This document contains no calculations or measurements, only machine-learned estimates of what each named method would give. Some random noise has been added.

The ML-estimated DFT-HSE06 interstitial binding energy (relative to the existing neutral cluster and a distant neutral interstitial, positive if bound) for the Co_i defect added to the vacancy-centred Ga3V cluster in diamond-cubic Ge (Fd-3m) is about 2.4 eV.
The entry for a vacancy whose nearest neighbours include one Ga and one Te in Ge (remark: all defects neutral) records the ML-estimated DFT-HSE06 total cluster binding energy as about 3.59 eV.
The short answer is that the ML-estimated DFT-HSE06 binding energy (neutral defects, isolated defects minus complex) for the H_i-Pd_i associate in Ge is 1.2 eV.
ML-estimated DFT-HSE06 | the Sb2PV cluster in diamond-cubic Ge (Fd-3m) | total binding energy (neutral cluster relative to all its separate neutral parts, positive if bound) | 4.6 eV
With ML-estimated DFT-HSE06, the pair binding energy (> 0 is attractive) for neutral defects for Sb substituting for Si paired with Li substituting for Si in zinc-blende SiGe (F-43m, #216, ordered alloy) is 1.5 eV.
As for a tungsten interstitial defect neighboring a substitutional gallium impurity in diamond cubic silicon, the binding energy (neutral pair from neutral constituents, positive means attraction) with ML-estimated DFT-HSE06 comes out at 1.8 eV.
ML-estimated DFT-HSE06 binding energy E_b for neutral pair from neutral constituents (positive means attraction) for the N–W complex (N_Ge–W_i) in diamond-cubic germanium: 3.2 eV.
In the case of a C atom occupying a Si lattice site paired with a B atom occupying a Si lattice site (C_Si–B_Si) in zinc blende Si0.5Ge0.5 (F-43m, an ordered alloy), the pair binding energy for neutral defects (> 0 is attractive) from ML-estimated DFT-HSE06 is about 0.1 eV.
ML-estimated DFT-HSE06 puts the binding energy (positive if they attract) (between neutral defects) for vanadium on a lattice site complexed with Pt on a lattice site in Si at 1.73 eV.
As for a complex of a substitutional Sb atom and a substitutional Br atom in diamond cubic Si, the pair binding energy (positive = bound) for neutral defects with ML-estimated DFT-HSE06 comes out at 1.23 eV.
Question: For the vacancy-nitrogen pair (VSi–NSi) in zinc-blende Si$_{0.5}$Ge$_{0.5}$ (chemically ordered alloy), what is the E$_{b}$ (positive if bound) for neutral pair from neutral constituents in ML-estimated DFT-HSE06? Answer: about 1.0 eV.
We report the ML-estimated DFT-HSE06 total binding energy for a dopant-vacancy complex of composition AsIn3V in Ge (germanium) (remark: all defects neutral) as about 4.5 eV.
In this work, the stepwise interstitial binding energy for interstitial Hf bound to the dopant-decorated vacancy N3V in diamond-cubic Ge (Fd-3m) (remark: all defects neutral) at the ML-estimated DFT-HSE06 level is about 4.3 eV.
